# Properties predicted by machine learning for real and hypothetical materials (not simulated directly)

* Na2As2P5H6C5I8 in C2/c: ML-r²SCAN+rVV10 me* 1.69 m₀
* RbCsS in F-43m, no. 216: ML-r²SCAN+rVV10, without spin-orbit coupling me* 0.35 m₀
* TlBiW2O8 in I-4: ML-r²SCAN+rVV10 me* 1.46 m₀
* Cs2H2SiP4O14 in P-1, no. 2: ML-r²SCAN me* 0.51 m₀